Output of a DFT surrogate for known or invented materials (not first-principles results)

Calculations on Mg3Nb3Te2Se2 (space group P42/nmc, No. 137) with ML-r²SCAN yield an enthalpy of formation of -0.78 eV/atom. With ML-HSE, we obtain for Rb2Li3CuSeS2 (space group C2/m, No. 12) an estimated band gap of 2.75 eV. Calculations on a Zr2Cu contact to Ge (111) with ML-r²SCAN with HSE06 band edges (remark: this method failed a lab check) yield a φBn of 0.47 eV. Calculations on the (110) surface of Tb3Si2S8At (space group C2/c) (from the bulk band edges) with ML-HSE (remark: 4f levels left out) yield an E_vac − E_VBM of 6.92 eV. With ML-r²SCAN, we obtain for S75Ga17Ge8 glass (remark: a learned potential made the glass) a total dielectric constant (electronic + ionic) of 7.36. With ML-r²SCAN, we obtain for the (010) surface of Lu6C2N (space group C2/m) an electron work function of 3.05 eV. Calculations on the interface of KTa0.5Sb0.5O3 with Ba0.5Pb0.5Sn0.5Ti0.5O3, (001) orientation, at the in-plane lattice constant of NdScO3 with an ML model of a dielectric-dependent hybrid + SOC (remark: this method failed a lab check) yield a VBO (KTa0.5Sb0.5O3 − Ba0.5Pb0.5Sn0.5Ti0.5O3) of -0.84 eV. With ML-r²SCAN, we obtain for amorphous Sb91Mg9 oxynitride with 40% N (remark: a learned potential made the glass) an estimated E_gap (incl. tail states) of 1.90 eV.